FeAmTeO6 (10-10) (P-31c); an ML model of the study of adsorption in HSE06 (starting from r2SCAN's structures); HSE06-calculated hydrogen adsorption energy ΔE_H: -1.18 eV
amorphous Bi0.6W0.28In0.12O1.92; ML-r2SCAN+rVV10 (remark: a learned potential made the glass); E: 45.6 GPa
cubic Cs2GeF6(111) deposited on SiO2(100) [P4_12_12]; ML-r2SCAN+rVV10 (remark: this method failed a lab check); work of separation: 1.11 J/m²
WGe2 (I4/mmm), Ge migration by the interstitial mechanism, path: the easiest; ML-r2SCAN on a learned potential's paths; Em: 0.28 eV
amorphous Si0.39Al0.28Ga0.24P0.09O1.785; ML-r2SCAN meta-GGA (remark: a learned potential made the glass); static dielectric constant ε0: 5.92
cubic ScSe(100) deposited on rhombohedral Bi2Te2Se(0001); ML-r2SCAN+rVV10 (remark: this method failed a lab check); work of separation: 0.54 J/m²
rhombohedral TlBiS2(10-14)/β-Mg2Si(111) interface; ML-r2SCAN+rVV10 with HSE06 band edges; barrier height for holes going from the film to the substrate: -0.68 eV
Th2AlW (P4/mmm); ML-r2SCAN meta-GGA; electrical resistivity at 300 K: 35.9 uOhm cm
amorphous Ge32Se11Si13Te44; an ML model of a learned potential; mass density: 4.76 g/cm3
ordered Mg1.875Cd0.125GaNbN4 (P1); ML-r2SCANh; ΔEf: -0.97 eV/atom
BiSbI6 (C2); ML-r2SCAN+rVV10; bulk modulus B0: 11.9 GPa
Cs2Mn9Pt4Rh2Se30 (Cm); ML-r2SCAN+rVV10; ΔEf: -0.64 eV/atom
RuAl(110)/SiC(10−10) (4H structure); ML-r2SCAN+rVV10 (remark: this method failed a lab check); work of separation: 3.42 J/m²
Cmcm TiSi2(001) on R-3m KTbS2(10-14); ML-r2SCAN+rVV10 with HSE06 band edges (remark: this method failed a lab check; 4f levels left out); barrier height ΦBn: 1.00 eV
amorphous Si90Ti10 oxynitride with 19% N; ML-r2SCAN meta-GGA (remark: a learned potential made the glass); per-atom formation energy: -2.51 eV/atom
amorphous Nb45Ti21Zr17In17 oxide; ML-r2SCAN meta-GGA (remark: a learned potential made the glass); static dielectric constant ε0: 23.4